Machine-learning estimates for possibly hypothetical materials (not first-principles results).

1. La$_4$Pd$_5$Cu$_2$ (P2/m), (001) surface: an ML model of the study of adsorption in HSE06 (starting from r²SCAN+rVV10's structures) adsorption energy of CO by HSE06 -1.1 eV
2. Zr7Nb7N16 (C2/m), (201) surface: ML-DFT (r2SCAN) adsorption energy of F by r2SCAN -2.3 eV
3. Y$_6$ZnCd$_2$Ni$_4$Pd$_2$ (Cmmm), (010) surface: ML-RPBE adsorption energy of H by RPBE -0.5 eV
4. Mg$_3$ScZn$_4$ (Imma), (105) surface: ML-RPBE adsorption energy of N by RPBE -1.1 eV